Properties predicted by machine learning for materials that may not exist (not simulated directly):

When Hf3Tl3Ag2SnCl12 [R-3m] is calculated with ML-r²SCAN+rVV10, the E_coh with spin-orbit coupling is 3.80 eV/atom.
We ran ML-r2SCAN on CaPdSi3 [Cmcm] and found that its ratio of bulk modulus to shear modulus is 2.47.
We ran ML-r²SCAN+U and HSE06 on La2ZnMnO6 [P2/m] and found that its elastic modulus c44 is 78.5 GPa.
We ran ML-r2SCAN on the Sr-Pd-Ag-Ga compound SrPdAg2Ga4 [R-3m] and found that its ε_2^inter(5 eV) is 5.01.
We ran ML-r2SCAN on Ti5NiIn2 [I4/mmm] and found that its largest local spin moment inside an integration sphere is 0.78 μB.
We ran ML-r2SCAN on YRhPtAs2 [P4/nmm] and found that its sound velocity v_T (shear mode) is 1.86 km/s.
We ran ML-r2SCAN on the calcium palladium oxide Ca5Pd19O12 [P-62m] and found that its E is 103 GPa.
When the Ca-Fe-Ag-Al compound CaFeAgAl [P4/mmm] is calculated with ML-r2SCAN, the ε_2^inter(0.75 eV) is 42.6.
When B8H18N2S [P-1] is calculated with ML-r²SCAN+rVV10, the elastic modulus c11 is 20 GPa.
When Sc2Ni3IrGa4 [P-4m2] is calculated with ML-r2SCAN, the daylight transmittance of a 10 nm film is 27.5 %.
When the Sr-Pd-Ag compound Sr2Pd5Ag5 [Pmmm] is calculated with ML-r2SCAN, the ρ·λ is 20.1 ×10⁻¹⁶ Ω m².
When Y6NpSiGeC3 [C2] is calculated with ML-r2SCAN, the elastic modulus c12 is 47 GPa.
We ran ML-r²SCAN + spin-orbit coupling on the barium uranium arsenide Ba2UAs3 [C2/m] and found that its SOC-induced valence-band spin splitting is 0.00 meV.
When La2IrPdMn2O2 [P-4m2] is calculated with ML-r2SCAN, the D(E_F) with spin-orbit interaction is 0.304 per eV per atom.
We ran ML-r2SCAN on Y3RhO6 [R-3] (at 300 K) and found that its wave-like tunneling share of κ_L in percent is 3.8.
When PtGe [Cmcm] is calculated with ML-r2SCAN, the reflectance at 633 nm is 54.6 %.
When the Ni-Hf-Ag compound NiHf3Ag2 [P-3m1] is calculated with ML-r2SCAN, the formation energy E_f calculated with spin–orbit coupling (SOC) is -0.05 eV/atom.
When Hf3ZnGa3FeRu3 [Cm] is calculated with ML-r2SCAN, the volume-normalised absorption cross-section of a small spherical particle in water over 700–1350 nm is 4.33 μm²/μm³.
We ran ML-r²SCAN + spin-orbit coupling on Ca(NH3)(H5CN)2 [P2_1/c] and found that its α (VB spin splitting) is 0.0000 eV Å.
We ran ML-r²SCAN+U on CaNdFeTiO6 [R3] and found that its hydrostatic bulk modulus is 177 GPa.
When UCu4Pt [F-43m] is calculated with ML-r2SCAN, the ε_2^inter(1 eV) is 38.9.
When Mg24As8Se11S [P1] is calculated with ML-r2SCAN, the phonon free energy at 600 K is -139 meV/atom.
We ran ML-HSE06 on Bi12H16NiS8 [P1] and found that its estimated minimum direct band gap with spin-orbit coupling is 0.91 eV.
When Sc2Mn3Fe [P63/mmc] is calculated with ML-r2SCAN, the lowest bare plasma energy over all polarisations is 1.73 eV.
We ran ML-r2SCAN on Zn3ReBi12As2Pd18 [Cmcm] and found that its elastic modulus c13 is 88 GPa.
We ran ML-r2SCAN on the Ta-V compound Ta6V7 [R-3m] and found that its ε_2^inter(3 eV) is 20.1.
When CsRbGa2As2O7 [Imm2] is calculated with ML-r²SCAN shifted to the HSE06 gap, the Δn at 589 nm is 0.052.
When the cesium sodium thallium oxide Cs2NaTlO3 [C2/m] is calculated with ML-r²SCAN+rVV10 shifted to the HSE06 gap, the Abbe no. is 11.8.
When Mg2Rh12P7 [P-6] is calculated with ML-r2SCAN, the imaginary permittivity ε″ at 633 nm is 21.4.
When Ga3LaO6 [P-1] is calculated with ML-r2SCAN, the phonon free energy at 100 K is 64.2 meV/atom.
When the Hf-Mn-Ir compound Hf3MnIr2 [C2/m] is calculated with ML-r2SCAN, the daylight transmittance of a 10 nm film is 21.4 %.
When Al4Te4Mo4P2PdSe6 [P21] is calculated with ML-r2SCAN, the valence-band separation E_v1 − E_v2 is 0.023 eV.